Learned estimates of DFT results for real and hypothetical materials (not calculations):

Within ML-r2SCAN+rVV10, Al(111) on a ζ-Fe2N-type Mo2C(111) substrate (remark: this method failed a lab check) is found to have a work of separation of 3.2 J/m².